Neural-network predictions for materials that may not exist.

Crystal; Symmetry; Case; Theory; Remark; Result
Ba2SrMgS4 (barium strontium magnesium sulfide); P2/m, monoclinic; (111) facet; ML-r2SCAN+rVV10; -; surface energy γ 0.46 J m-2
Ca5Zr4In3Sn8; I-4m2; -; ML-r²SCAN; -; bulk modulus B_0 62 GPa
hexagonal vanadium phosphide (10-10) on an orthorhombic SrCaGe(100) substrate; -; -; ML-r2SCAN+rVV10; this method failed a lab check; work of separation (WoS) 1.08 J m-2
ThZrGe2 (thorium zirconium germanide); R-3m, rhombohedral; -; ML-HSE06; -; estimated energy band gap 0.00 eV
amorphous Al2O3–Nb2O5 (63 mol% Al2O3, 37 mol% Nb2O5); -; -; ML-r2SCAN+rVV10; a learned potential made the glass; formation energy -3.05 eV/atom
Rb3Ba2PuO6 (rubidium barium plutonium oxide); C2/m, monoclinic; -; ML-r2SCAN+U; -; electron band mass 19.2 m_e
amorphous C25Si75 (2.671 g/cm3); -; -; ML-r2SCAN+rVV10; a learned potential made the glass; formation energy 0.24 eV/atom
C10H18; P21/c; -; ML-r2SCAN+rVV10; -; electron band mass 2.43 m_e
amorphous Sb30Te21Se49 (at.%); -; -; ML-r2SCAN with HSE06's shift; "a learned potential made the glass; this method failed a lab check"; estimated Tauc bandgap E_g 0.94 eV
(101) beryllium diphosphide surface; P4_32_12, tetragonal; from the bulk band edges; ML-HSE06; -; ionization potential 6.01 eV
lithium hexafluorotantalate; R-3, rhombohedral; substitutional calcium on the fluorine site; ML-DD-RSH-CAM; further charges may be stable; (0/−) charge transition level above the VBM 9.34 eV
Sr3Ga2Si3; Cmcm; -; ML-r²SCAN; -; Drude plasma energy ħΩ_p 2.39 eV
Li3PbBr7; P4/mbm; -; ML-r2SCAN+U+rVV10; -; electron band mass 0.57 m_e
junction between silicon and InGaAs (In content 25%), pseudomorphic on GaAs(001); -; -; ML-HSE06 + SOC; this method failed a lab check; valence band step from In0.25Ga0.75As to Si -0.20 eV
InTaC (indium tantalum carbide); Pmmn, orthorhombic; -; ML-r²SCAN; -; heat of formation -0.38 eV/atom
amorphous Te60Si24Ti16 oxide; -; -; ML-r2SCAN+rVV10; a learned potential made the glass; dens. 4.61 g/cm^3
monoclinic bismuth oxide (010) on a cubic ScPtSb(110) substrate; -; -; ML-r2SCAN+rVV10; this method failed a lab check; work of separation (WoS) 1.27 J m-2
SrYAgTe3 (strontium yttrium silver telluride); Cmcm, orthorhombic; (011) facet, from the bulk band edges; ML-HSE06; -; ionization potential 5.46 eV
SrIrCuAl2 intermetallic; I-4m2, tetragonal; -; ML-r²SCAN; -; estimated energy band gap 0.00 eV
amorphous Si0.47Ta0.42Y0.11O1.41N0.5; -; -; ML-HSE06; a learned potential made the glass; estimated band gap including tail states 3.63 eV
Cd2Ge2As3P; C2; Nd on Cd's site; ML-r2SCAN+rVV10 with HSE06 band edges; "further charges may be stable; 4f levels left out"; (+/0) charge transition level above the VBM 0.79 eV
As32 Au1 Be16 Si16; P1, triclinic; -; ML-HSE06; -; estimated energy band gap 0.00 eV
KZr2TaC2O2; R-3m; (0001) surface; ML-r²SCAN; -; work function Φ 2.51 eV
F6 Sb1 Te2; P-1, triclinic; -; ML-r2SCAN+rVV10; -; estimated energy band gap 0.68 eV